| Crystal | Symmetry | Case | Functional | Remark | Result |
|---|---|---|---|---|---|
| C22H32N6O6 | P-1 | - | ML-r²SCAN+rVV10 | - | elastic modulus (E) 16.2 GPa |
| AsLa8S3Te3 | R-3m | - | ML-r²SCAN+rVV10 | - | ΔHf (incl. SOC) -1.92 eV/atom |
| CuS2Sc | P3m1 | Hf_{Sc}, in the growth regime where the defect forms most readily | ML-r²SCAN with HSE06 band edges | further charges may be stable | defect formation energy at the valence band maximum (q = 0) 1.13 eV |
| GeSe2S | P2/m | at 300 K | ML-r²SCAN+rVV10 | - | median group velocity of heat-carrying phonons 1.96 km s⁻¹ |